# A fitted model's guesses for possibly hypothetical materials (not calculations)

[ML-r²SCAN] GaZnAg6 [P4/mmm]: bare plasma frequency ω_pl = 7.81 eV
[ML-r²SCAN] Ga2Ba3Si2 [Immm]: bare plasma frequency ω_pl = 2.16 eV
[ML-r²SCAN] CaSr4Si2 [C2/m]: ħω_p (r²SCAN) = 1.33 eV
[ML-r²SCAN] CuFe5 [I4/mmm]: bare plasma frequency ω_pl = 6.14 eV
[ML-r²SCAN] Co5Pt6Si [P-3m1]: bare plasma frequency ω_pl = 5.21 eV
[ML-r²SCAN] Sc2Ta4C3P3 [C2/c]: bare plasma frequency ω_pl = 3.31 eV
[ML-r²SCAN] Co9CaGe2 [I41/amd]: bare plasma frequency ω_pl = 2.85 eV
[an ML model of the bands' velocities (r²SCAN, with PBEsol's spin-orbit correction)] Na8Ca4P2Rh3N [Cmmm]: ħω_p (r²SCAN) = 3.00 eV
[ML-r²SCAN+rVV10] Ni4Sc5Ge6 [Immm]: bare plasma frequency ω_pl = 2.23 eV
[ML-r²SCAN] Ca13Mg18Ir3Au4 [P4/mmm]: bare plasma frequency ω_pl = 3.26 eV
[ML-r²SCAN] IrCuIn4 [P4/mmm]: bare plasma frequency ω_pl = 6.81 eV
[ML-r²SCAN] Y2RhPtZn [Imm2]: bare plasma frequency ω_pl = 3.89 eV
[ML-r²SCAN] Cu3CrZn10Ba [I4/mmm]: bare plasma frequency ω_pl = 3.64 eV
[ML-r²SCAN+rVV10] AgSb2Te3 [Immm]: bare plasma frequency ω_pl = 5.65 eV
[ML-r²SCAN] Ti3Si2 [P4/mbm]: ħω_p (r²SCAN) = 3.35 eV
[ML-r²SCAN] Sc4Al2In2Ga3Ir2 [Amm2]: bare plasma frequency ω_pl = 2.74 eV
[ML-r²SCAN] SnNbRu2 [I4/mmm]: bare plasma frequency ω_pl = 3.88 eV
[ML-r²SCAN] Au6Ti5Y [Immm]: bare plasma frequency ω_pl = 2.88 eV
[ML-r²SCAN] ordered Sr0.5Ba1.5Mg [P-3m1]: bare plasma frequency ω_pl = 2.19 eV
[ML-r²SCAN] Li2Au [I4/mmm]: bare plasma frequency ω_pl = 6.76 eV
[ML-r²SCAN+U] NiAu6F12 [I-4m2]: bare plasma frequency ω_pl = 1.02 eV
[ML-r²SCAN] Zn2AuSc3 [P-3m1]: bare plasma frequency ω_pl = 3.80 eV
[ML-r²SCAN] Fe14MnCr [P4/mmm]: bare plasma frequency ω_pl = 4.09 eV
[ML-r²SCAN+rVV10] ScZr8Bi [Cmmm]: bare plasma frequency ω_pl = 2.73 eV
[ML-r²SCAN] Y2ZnGa9 [P4/mmm]: bare plasma frequency ω_pl = 5.85 eV
[ML-r²SCAN] Zn2Cu3Y [P6/mmm]: bare plasma frequency ω_pl = 5.86 eV
[ML-r²SCAN] V3Ta2Zr2C3N10 [Pmm2]: bare plasma frequency ω_pl = 2.10 eV
[ML-r²SCAN] MoScSrBaO6 [P-6m2]: bare plasma frequency ω_pl = 1.52 eV
[ML-r²SCAN] In2Mg8Ca5Sr2 [P-6m2]: bare plasma frequency ω_pl = 3.16 eV
[ML-r²SCAN] GaBaAsF [P4/nmm]: bare plasma frequency ω_pl = 3.76 eV
[ML-r²SCAN] Sr6ZnInGa [Pm-3m]: bare plasma frequency ω_pl = 2.06 eV
[ML-r²SCAN] Rh14Sn7Cu3La14Sr2 [Cm]: bare plasma frequency ω_pl = 1.81 eV